| Formula | Method | Remark | Formation energy per atom (E$_{form}$) [eV/atom] |
|---|---|---|---|
| amorphous Nb-Zr-Ta-P-O (cation ratio Nb:Zr:Ta:P = 63:20:10:7) | ML-r²SCAN+rVV10 | a learned potential made the glass | -2.98 |
| amorphous Zr66Bi34 oxide | ML-r²SCAN+rVV10 | a learned potential made the glass | -2.95 |
| amorphous Y74La13Ir13 oxide | ML-r²SCAN+rVV10 | a learned potential made the glass | -3.49 |
| amorphous Ge-In-Si-O (cation ratio Ge:In:Si = 57:35:8) | ML-r²SCAN+rVV10 | a learned potential made the glass | -1.83 |
| amorphous W-Zn-O (cation ratio W:Zn = 63:37) | ML-r²SCAN+rVV10 | a learned potential made the glass | -2.13 |
| amorphous cobalt-tantalum-nickel-nitrogen (19 at.% Co, 14 at.% Ta, 11 at.% Ni and 56 at.% N) | ML-r²SCAN | a learned potential made the glass | -0.30 |
| amorphous Nb-Ti-Ta-O (cation ratio Nb:Ti:Ta = 45:28:27) | ML-r²SCAN+rVV10 | a learned potential made the glass | -3.01 |
| amorphous Fe81Ba19 oxynitride with 22% N | ML-r²SCAN+rVV10 | a learned potential made the glass | -1.76 |
| amorphous Si$_{25.8}$B$_{8.1}$Lu$_{6.5}$O$_{32.2}$N$_{27.4}$ | ML-r²SCAN+rVV10 | a learned potential made the glass | -2.08 |
| amorphous Nb61Ti29Zr10 oxide | ML-r²SCAN+rVV10 | a learned potential made the glass | -3.04 |
| amorphous La-Zr-Si-O (cation ratio La:Zr:Si = 64:26:10) | ML-r²SCAN+rVV10 | a learned potential made the glass | -3.67 |
| amorphous silicon-antimony-selenium (34 at.% Si, 15 at.% Sb and 51 at.% Se) | ML-r²SCAN+rVV10 | a learned potential made the glass | -0.24 |
| amorphous SiB$_{0.109}$N$_{1.065}$ (ρ = 2.429 g/cm³) | ML-r²SCAN+rVV10 | a learned potential made the glass | -0.79 |
| amorphous Y$_{39.9}$Te$_{3}$O$_{39.4}$N$_{17.7}$ | ML-r²SCAN+rVV10 | a learned potential made the glass | -3.00 |
| amorphous tantalum-arsenic-antimony (9 at.% Ta, 20 at.% As and 71 at.% Sb) | ML-r²SCAN+rVV10 | a learned potential made the glass | 0.09 |
| amorphous Si$_{34.9}$Al$_{1.5}$O$_{47.1}$N$_{16.6}$ | ML-r²SCAN+rVV10 | a learned potential made the glass | -2.38 |
| amorphous Si93Zr7 oxynitride with 73% N | ML-r²SCAN+rVV10 | a learned potential made the glass | -1.55 |
| amorphous cobalt-silicon-boron (44 at.% Co, 15 at.% Si and 41 at.% B) | ML-r²SCAN | a learned potential made the glass | -0.08 |
| amorphous barium-aluminum-carbon (71 at.% Ba, 7 at.% Al and 22 at.% C) | ML-r²SCAN | a learned potential made the glass | -0.18 |
| amorphous Sc-Al-Hf-O (cation ratio Sc:Al:Hf = 42:29:29) | ML-r²SCAN+rVV10 | a learned potential made the glass | -3.62 |
| amorphous magnesium-tellurium-sulfur (11 at.% Mg, 68 at.% Te and 21 at.% S) | ML-r²SCAN+rVV10 | a learned potential made the glass | -0.12 |
| amorphous As29Si15S43Se13 | ML-r²SCAN+rVV10 | a learned potential made the glass | -0.28 |
| amorphous P69Si19Al12 oxynitride with 10% N | ML-r²SCAN+rVV10 | a learned potential made the glass | -2.40 |
| amorphous Si91B9 oxynitride with 39% N | ML-r²SCAN+rVV10 | a learned potential made the glass | -2.08 |